Rough figures, taken from calculations and perturbed at random.

With the approximate DFT-HSE06 functional, the E_mig for 3D diffusion for interstitial Ta diffusion in ZnTe (F-43m, zinc-blende, charge state +1, unpaired electrons: 2) (remark: The search reached its limit of time before it had tried every likely hop, so a lower path is likelier than usual) works out to about 1.14 eV.
If approximate DFT-HSE06 is used for Ge at a substitutional site neighboring interstitial Li in diamond cubic Si, the resulting binding energy Eb (EF at the CBM, positive if bound) is about 0.13 eV.
Entry for N in place of Ge or Si at the interface of Si0.75Ge0.25 on Si(001) (1.69×10¹⁴ per cm²) (remark: another sort of site lies lower; the alloy is an ordered stand-in; a nearly equal site gives another shift): approximate DFT-r2SCAN energy change on moving from the main interface site to an interstitial site in the interior of Si0.75Ge0.25 = about -0.25 eV.
In the case of Ga on Si's site next to S on O's site in alpha-quartz SiO2 (P3221), the binding energy Eb (neutral defects, positive if bound) from approximate DFT-HSE06 is about 2.4 eV.
For reference, the approximate DFT-r2SCAN E_form(vacancy) for the Ti–vacancy pair moving on the Rh sublattice in Rh (Fm-3m, fcc) is 2.03 eV.
For a S-for-C substitution neighboring a Sc-for-Si substitution in 4H-SiC (P6_3mc) (remark: at or just beyond a band edge in HSE06), the transition level ε(+/-) measured down from the CBM expected from approximate DFT-HSE06 is -0.06 eV.
Here the segregation energy from bulk In0.5Al0.5As for N substituting for As or P at the In0.5Al0.5As/InP(001) interface (1.43×10¹⁴ atoms/cm²) is given by approximate DFT-HSE06 as 0.26 eV.
[approximate DFT-r2SCAN] The segregation energy from bulk In0.5Al0.5As for Be in place of Al or In at the interface of In0.5Al0.5As on InP(001) (1.43×10¹⁴ per cm²) is about 0.0 eV.
Result for the S–vacancy pair moving on the N sublattice in BN (F-43m, zinc-blende, charge state +2), approximate DFT-r2SCAN level, max. ETS over solute jumps: 5.42 eV.
What does approximate r²SCAN+rVV10 with HSE06 band edges give for the CBO (InGaSb2 − NiF2) of the InGaSb2(100) [zincblende (110)]/NiF2(100) interface? -2.00 eV.
The approximate dielectric-dependent hybrid + spin-orbit coupling VBO (SrZr0.25Sn0.75O3 − LaGa0.25Sc0.75O3) for the SrZr0.25Sn0.75O3–LaGa0.25Sc0.75O3 heterointerface grown on LaGa0.25Sc0.75O3(001) is about -0.54 eV.
The approximate r²SCAN+rVV10 with HSE06 band edges VBO (Mo0.75W0.25S2 − MoSeS) for a bilayer with MoSeS on top of Mo0.75W0.25S2 (remark: this method failed a lab check: barrier for holes) is about -0.01 eV.
Question: For Cd substituting for Ga or In at the In0.5Ga0.5As/InP(001) interface (0.72×10¹⁴ atoms/cm²), what is the segregation energy from bulk InP in approximate DFT-r2SCAN? Answer: about -0.19 eV.
The approximate DFT-r2SCAN number for the energy change on moving the impurity from the main interface site to the In site in the first atomic layer of In0.5Ga0.5P of Cd in place of Ga or In at the interface of In0.5Ga0.5P on GaAs(001) (1.56×10¹⁴ per cm²) is 0.10 eV.
The short answer is that the approximate DFT-HSE06 transition level ε(0/-) measured down from the CBM for a Cl-for-O substitution neighboring a vacancy on the Al sublattice in alpha-Al2O3 (R-3c) (remark: Cl_O–v_Al can rearrange into a lower defect) is 6.2 eV.
The max. ETS over solute jumps that approximate DFT-r2SCAN assigns to the Nb–vacancy pair moving on the Al sublattice in Al (Fm-3m, fcc) is 1.9 eV.
